Rough figures, taken from calculations and perturbed at random.

As for vacancy-mediated S diffusion on the O sublattice in α-quartz germanium oxide (P3_121, neutral) (remark: The program warned of excitonic_instability at the lowest form or on the highest hop, so an electronic state may not be the lowest; At the highest saddle the closed shell isn't the lowest electronic state), the upper-bound estimate of the three-dimensional migration energy barrier with approximate r2SCAN comes out at about 3.95 eV.
Q: What is the approximate r2SCAN binding energy of the complex (isolated defects minus complex) for (N_{O}–V_{O})⁻ formed from N_{O}⁻ + V_{O}⁰ for N on O's site next to a vacancy of O in InGaZnO4 (P2/m, an ordered alloy)? A: 0.28 eV.
For amorphous MgTiO3 on GaN (remark: a learned potential made the glass), the approximate r2SCAN with hybrid band edges valence band offset (hole barrier) is about 1.16 eV.
For Be_Ga or Be_In at the In0.5Ga0.5As/InP(001) interface (1.43·10¹⁴ at./cm²), the approximate HSE06 energy to transfer the dopant from the In0.5Ga0.5As interior to the interface is about -0.04 eV.
The short answer is that the approximate r2SCAN barrier to long-range migration in three dimensions for P_{i} migration in zinc-blende gallium antimonide (F-43m, -1 charge state) (remark: The final single points moved r2SCAN's barrier by +0.25 eV, so it depends on the k-points, or on which electronic state a run finds) is about 0.43 eV.
System: Cl on S's site next to a vacancy of Mo in 2H-MoS2 (P63/mmc); functional: approximate HSE06; (0/-) CTL above the VBM: about 0.26 eV.
For the metastable (3+/2+) CTL below the CBM of In on Ga's site next to S on O's site in β-Ga2O3 (C2/m), approximate HSE06 yields about 4.00 eV.
Note that the approximate HSE06 binding energy of the complex (isolated defects minus complex) for neutral pair from neutral constituents for Ge on Si's site next to Sn on Si's site in α-quartz SiO2 (P3221) is -0.1 eV.
For the energy to transfer the dopant from the Al0.25Ga0.75As interior to the interface of Mg_Al or Mg_Ga at the Al0.25Ga0.75As/GaAs(001) interface (1.56·10¹⁴ at./cm²), approximate r2SCAN yields about 0.0 eV.
We consider the ZnSTe (Te fraction 0.625)–CdS heterointerface on a (001) CdS substrate, for which the approximate HSE06 + SOC valence band offset ΔEv (positive if lower in CdS) is 1.4 eV.
At the approximate HSE06 level, the (+/-) CTL below the CBM for a vacancy–Cl defect pair (V_{Zn}–Cl_{S}) in cubic zinc(II) sulfide (remark: the host may rearrange around Cl_S–v_Zn(+1)) is 2.94 eV.
We report the approximate HSE06 binding energy of the complex (isolated defects minus complex) for Fermi energy at the valence band edge for a N–Cl defect pair (N_{Se}–Cl_{Se}) in cubic zinc(II) selenide as about 0.46 eV.
The entry for a vacancy–Si defect pair (V_{P}–Si_{In}) in zinc-blende indium(III) phosphide (F-43m) records the approximate r2SCAN (+/0) CTL above the VBM as 0.77 eV.
Density functional theory with approximate LDA (Quantum ESPRESSO, on a learned potential's structure) puts the segregation energy per defect for a Σ11(113) grain boundary in Mo with C in hole 1 and S in hole 3 and its roomy atom taken out at -0.78 eV.
The approximate PBE0 prediction for the (3+/2+) CTL above the VBM of N on O's site next to a vacancy of O in α-Al2O3 (R-3c) is about 1.85 eV.
